Estimates from a network trained on simulations for possibly hypothetical materials (not first-principles results)

ML-r2SCAN+rVV10 with HSE06 band edges gives monolayer BiOI on Ca2N (remark: this method failed a lab check) an electron barrier of -0.73 eV.